Estimates, from a fitted model

# ML-estimated fundamental band gap [eV]; ML-estimated relative permittivity; ML-estimated bulk modulus [GPa]; ML-estimated formation enthalpy [eV/atom]
In3AgP2S10: 2.59 10.6 30.3 -0.54
Ba2Fe6S9: 0.36 16.3 41.0 -1.03
Fe2TiO3F2 (#129): 1.89 17.7 115 -2.52
Pr0.95La0.05CoO3: 0.78 20.4 167 -2.57
TiTm2O5: 3.87 14.6 143 -3.74
Na4MgSn2C6: 2.42 10.0 32.2 0.16
PdOS: 1.34 9.8 45.8 -0.54
Ti0.25Sn0.75O2: 3.61 20.4 199 -2.27
Cs0.99Rb0.01VBr3: 2.61 6.1 18.0 -1.64
NbPrSr2O6: 3.81 32.6 130 -3.33
CeBaKF6: 4.51 8.8 51 -4.02
LuCsTe2: 2.48 11.1 29.9 -1.54
K0.9Cs0.1Cl: 8.25 4.87 17.7 -2.27
Ni0.98Mg0.02Cl2 (#166): 3.49 5.0 26.4 -1.08
Co3TaSe4: 0.94 12.0 43.8 -0.51
Zn0.29Mg0.71Ga2O4: 5.01 9.6 188 -2.44
ReRb2H9: 5.51 5.7 14.6 -0.24
CuTl2NbSe4: 1.64 16.3 24.8 -0.57
Fe2Te3O9: 2.50 14.9 44.2 -1.34
Co0.5Eu0.5ZrO3: 2.10 23.0 159 -3.23
KAuI4O11.64N0.36: 2.80 11.3 29.5 -0.47
RbSbO3: 4.06 8.6 68 -1.84
Cu0.7Mg0.3In2O4 (#227): 2.34 11.2 166 -1.77
Yb2Ba4Sb4O9: 1.65 19.5 64 -2.60
MoGd3O7: 2.07 22.8 122 -3.29
Lu0.7Dy0.3VO4: 3.64 11.0 139 -3.14
BC0.15N0.85: 5.09 6.7 272 -1.17
Sr2Ge2CoSe6O: 2.01 10.3 42.5 -1.19
TlK2Br5: 2.37 10.1 12.9 -1.30
Cu3RbSe2: 1.20 12.1 38.1 -0.54
Y0.05Bi0.95AsF8: 5.21 8.9 22.2 -2.30
BaAuBr5O15: 2.71 7.1 21.3 -0.34